ML-r²SCAN gives ThNi4Si in F-43m a bulk elastic modulus of 172 GPa. ML-r²SCAN predicts that Ge1 Ir6 Mg2 in Fm3̄m, No. 225 has a bulk elastic modulus of 240 GPa.